Note: every value here is a machine-learned estimate of the named method's result; none was calculated or measured. Some random noise has been added.

Estimated DFT-HSE06 predicts the complex binding energy (positive = bound) for neutral defects for the complex formed by substitutional Na and substitutional Re (Na_{C}–Re_{C}) in carbon (C) (Fd-3m) to be 3.9 eV.
Estimated DFT-HSE06 | an adsorbed zinc atom and the manganese adatom side by side in WS2 monolayer | complex binding energy (sum of the two neutral formation energies minus that of the neutral pair) | about 2.58 eV
The binding energy of the complex (neutral pair from neutral constituents, energy cost of separating the pair) for C on As's site next to S on As's site in cubic BAs (F-43m), according to estimated DFT-HSE06, is 1.9 eV.
The binding energy (positive if they attract) (between neutral defects) that estimated DFT-HSE06 assigns to a defect pair of Ta at the Ge position and an O vacancy defect in α-quartz germanium oxide is -0.6 eV.
Estimated Eb (neutral defects, > 0 is attractive) for an interstitial Sc atom neighboring an interstitial Pt atom in cubic CdTe (estimated DFT-HSE06): 1.9 eV.
If estimated DFT-HSE06 is used for F$_{O}$–Sb$_{O}$ in ZrSiO$_4$ (I4$_1$/amd), the resulting binding energy E$_b$ (neutral defects, positive if bound) is 3.4 eV.
For H on O's site next to Sb on O's site in alpha-quartz GeO2 (P3121), we find the estimated DFT-HSE06 binding energy of the complex for neutral defects (energy released on pairing) to be 0.5 eV.
The estimated DFT-HSE06 prediction for the binding energy (positive if they attract) (between neutral defects) of a substitutional Cu impurity at the Zn site paired with a substitutional H impurity at the Se site in zinc monoselenide is 1.35 eV.
Q: What is the estimated DFT-HSE06 pair stabilization energy (energy saved by combining two neutral defects into a neutral complex) for a pair of adjacent defects in WSe2 monolayer comprising the carbon adatom and ruthenium substituting for W? A: about 1.7 eV.
The association energy (neutral defects, isolated defects minus complex) for interstitial Mn paired with interstitial Al in monoclinic HfO₂, according to estimated DFT-HSE06, is -0.1 eV.
For the O–Cu complex (O_Sb–Cu_i) in gallium antimonide-I, the E_b for neutral defects (positive means attraction) expected from estimated DFT-HSE06 is about 1.00 eV.
Estimated DFT-HSE06 puts the binding energy (positive if they attract) (between neutral defects) for the Cu_i–Cr_i center in zincblende gallium monophosphide (F-43m, No. 216) at 0.6 eV.
